orthorhombic YScO3(001) with a monoclinic ZrSe3(001) overlayer
functional: ML-r2SCAN+rVV10
remark: this method failed a lab check
W_sep: 0.43 J/m²